amorphous Si83Te17 oxide was studied in ML-r2SCAN+rVV10 (remark: a learned potential made the glass), where its Young's modulus equals 59 GPa.
Within ML-r2SCAN+rVV10, amorphous Si73Al14Zr8N5 oxynitride with 29% N (remark: a learned potential made the glass) is found to have a Young's modulus of 124 GPa.
Within ML-r2SCAN+rVV10, amorphous As27Sb23S34Se16 (remark: a learned potential made the glass) is found to have a Young's modulus of 18.4 GPa.
Co83Fe10Zr4C3 glass was studied in ML-r2SCAN (remark: a learned potential made the glass; the modulus is about 15% above a fully relaxed glass's), where its Young's modulus equals 153 GPa.
amorphous 34.2B2O3·52.3SiO2·13.4ZrO2 was studied in ML-r2SCAN+rVV10 (remark: a learned potential made the glass), where its Young's modulus equals 42.9 GPa.
Within ML-r2SCAN+rVV10, amorphous In33Se41S26 (remark: a learned potential made the glass) is found to have a Young's modulus of 31.9 GPa.
Within ML-r2SCAN, W77Mo15B8 glass (remark: a learned potential made the glass; the modulus is about 15% above a fully relaxed glass's) is found to have a Young's modulus of 230 GPa.
Within ML-r2SCAN+rVV10, amorphous 85In2O3·15Nb2O5 (remark: a learned potential made the glass) is found to have a Young's modulus of 103 GPa.
Within ML-r2SCAN+rVV10, amorphous Ag63Zn24In13 oxide (remark: a learned potential made the glass) is found to have a Young's modulus of 68 GPa.
Within ML-r2SCAN+rVV10, amorphous Ge7Se84S9 (remark: a learned potential made the glass) is found to have a Young's modulus of 11.6 GPa.
Co59Zr27Fe14 glass was studied in ML-r2SCAN (remark: a learned potential made the glass; the modulus is about 15% above a fully relaxed glass's), where its Young's modulus equals 123 GPa.
amorphous 53La2O3·47Ta2O5 was studied in ML-r2SCAN+rVV10 (remark: a learned potential made the glass), where its Young's modulus equals 85 GPa.
Within ML-r2SCAN+rVV10, amorphous Ga0.58Si0.42O1.041N0.446 (remark: a learned potential made the glass) is found to have a Young's modulus of 119 GPa.
Within ML-r2SCAN+rVV10, amorphous Hf58Ta26La16 oxide (remark: a learned potential made the glass) is found to have a Young's modulus of 121 GPa.
Within ML-r2SCAN+rVV10, amorphous Hf0.59Si0.28Al0.13O0.774N0.774 (remark: a learned potential made the glass) is found to have a Young's modulus of 161 GPa.
Within ML-r2SCAN+rVV10, amorphous 73SiO2·27WO3 (remark: a learned potential made the glass) is found to have a Young's modulus of 50.2 GPa.
Within ML-r2SCAN+rVV10, amorphous 76SiO2·24HfO2 (remark: a learned potential made the glass) is found to have a Young's modulus of 70 GPa.
Within ML-r2SCAN, Co81Ta4P15 glass (remark: a learned potential made the glass; the modulus is about 15% above a fully relaxed glass's) is found to have a Young's modulus of 165 GPa.
Within ML-r2SCAN+rVV10, amorphous 70.1SnO2·18.8Ta2O5·11Al2O3 (remark: a learned potential made the glass) is found to have a Young's modulus of 122 GPa.
Co97Hf3 glass (2.472 g/cm3) was studied in ML-r2SCAN+rVV10 (remark: a learned potential made the glass), where its Young's modulus equals 195 GPa.
Within ML-r2SCAN+rVV10, amorphous 80.4In2O3·13.1SiO2·6.5La2O3 (remark: a learned potential made the glass) is found to have a Young's modulus of 102 GPa.
Within ML-r2SCAN+rVV10, amorphous 75HfO2·21SrO·4GeO2 (remark: a learned potential made the glass) is found to have a Young's modulus of 116 GPa.
Within ML-r2SCAN+rVV10, amorphous Si21B47N32 (2.698 g/cm3) (remark: a learned potential made the glass) is found to have a Young's modulus of 252 GPa.
Within ML-r2SCAN+rVV10, amorphous Al42Ta37W21 oxide (remark: a learned potential made the glass) is found to have a Young's modulus of 78 GPa.